Predictions of a model fitted to DFT (not first-principles results).

With ML-HSE06, we obtain for Al on Ca's site in Sr2CaAl2P4 (C2/m) (remark: further charges may be stable) a (+/0) level relative to the valence band maximum of 1.12 eV.
With ML-r2SCAN, we obtain for CaHf2Pt2 (I4/mmm) a predicted electronic band gap of 0.00 eV.